| Compound | Symmetry | Case | Method | Remark | Result |
|---|---|---|---|---|---|
| Ac2Tl5 | R-3 | - | ML-r²SCAN | - | bulk modulus B0 43.5 GPa |
| Ni6O11 | #2 | - | ML-r2SCAN+U | - | heat of formation -0.73 eV atom⁻¹ |
| AgSb(PO4)2 | P-3 | - | ML-r²SCAN | - | rigidity modulus 27.6 GPa |
| LiHgFeF6 | #15 | - | ML-r2SCAN+U | - | effective mass (holes) 3.16 m₀ |
| CuCrScS4 | #46 | - | ML-r²SCAN | - | rigidity modulus 34.4 GPa |
| BiAlO3/LaGaO3 heterojunction on a (001) NdGaO3 substrate | - | - | an ML model of a dielectric-dependent hybrid+SOC | this method failed a lab check | conduction band discontinuity ΔEc (positive if higher in LaGaO3) 2.14 eV |
| a-Te-Al-Ge (13 at.% Al and 12 at.% Ge, balance Te) | - | - | ML-r2SCAN+D3 | a learned potential made the glass | predicted energy gap excluding band tails 0.99 eV |
| CsCuCl2F | #69 | - | ML-HSE | - | predicted VBM–CBM gap 2.87 eV |
| tetragonal AgGaSe2(110) on a cubic CoSi(100) substrate | - | - | ML-r2SCAN+rVV10 | this method failed a lab check | work of interfacial separation 1.28 J m⁻² |
| lutetium monosilicide (LuSi) | #198 | (Lu_Si + Si_Lu) defect complex, charge: 0 | ML-r²SCAN | - | swap energy ΔE_swap for two nearby atoms 4.73 eV |
| Bi3GaO7 | #4 | (100)-oriented surface, from the bulk band edges | ML-HSE | - | valence band maximum below the vacuum level 5.65 eV |
| SrTeO4 | P2/c | Te and Sr on each other's sites, charge: 0 | ML-r²SCAN | - | swap energy ΔE_swap for two nearby atoms 4.95 eV |
| VRe4N3 | #187 | - | ML-GGA-PBEsol | - | bulk modulus B0 367 GPa |
| 1L-α-In2Se3 (tetrahedral In down)/Ni(100) | - | - | ML-r2SCAN+rVV10 | - | energy per unit area to separate the interface into unrelaxed slabs 3.63 J m⁻² |
| Sr2MgTeO6 | #225 | - | ML-r2SCAN+rVV10 | - | bulk modulus B0 143 GPa |
| Ba2MnF6 | #64 | (311)-oriented surface, from the bulk band edges | ML-HSE | - | valence band maximum below the vacuum level 6.27 eV |
| Ba2Be3Ge3O8 | #12 | - | ML-r²SCAN | - | heat of formation -2.41 eV atom⁻¹ |
| Na2Au2P2S6 | #5 | (10-1)-oriented surface | ML-r²SCAN | - | valence band maximum below the vacuum level 5.70 eV |
| Rb2Ge3Se4 | Fddd | Ge on Rb's site | ML-DD-RSH-CAM | further charges may be stable | (0/−) thermodynamic transition level above the valence band edge 1.36 eV |
| Y3LuO6 | #148 | neutral Lu monovacancy (VLu), Lu-rich limit | ML-r²SCAN | - | defect formation enthalpy ΔHf 14.23 eV |
| Li10N2SeF6 | #2 | - | ML-r2SCAN+D4 | - | predicted VBM–CBM gap 1.96 eV |
| VMoRh6 | #123 | - | ML-r²SCAN | - | rigidity modulus 167 GPa |
| Sc2Mo3GeB2 | I4cm | (213) surface | ML-GGA-PBEsol | - | surface formation energy 2.33 J m⁻² |
| ZnS0.125Te0.875/In0.75Al0.25As heterojunction on a (001) InP substrate | - | - | ML-HSE06+SOC | this method failed a lab check | valence band discontinuity ΔEv (positive if higher in ZnS0.125Te0.875) 0.04 eV |
| Co-Nb-P metallic glass (11 at.% Nb and 10 at.% P, balance Co) | - | - | ML-r²SCAN | a learned potential made the glass | formation energy -0.03 eV atom⁻¹ |
| NiInAs4 | #14 | - | ML-r²SCAN | - | Drude plasma energy ħΩ_p 3.11 eV |
| amorphous zirconium titanium lanthanum oxide (Zr0.81Ti0.12La0.07O1.965) | - | - | ML-r2SCAN with HSE06's shift | a learned potential made the glass; this method failed a lab check | predicted Tauc gap 4.57 eV |
| mercury gallium selenide (HgGa2Se4) | #65 | - | ML-r2SCAN+rVV10 | - | bulk modulus B0 37.5 GPa |
| amorphous Sb33Ge23Se44 | - | - | ML-r2SCAN+rVV10 | a learned potential made the glass | formation energy -0.08 eV atom⁻¹ |
| La2PtGa2 | C2/m | - | ML-r²SCAN | - | heat of formation -0.92 eV atom⁻¹ |
| YVO3 | #62 | - | ML-r2SCAN+U | - | bulk modulus B0 196 GPa |
| Ca6AsP2N | #14 | (001)-oriented surface | ML-r²SCAN | - | surface formation energy 0.83 J m⁻² |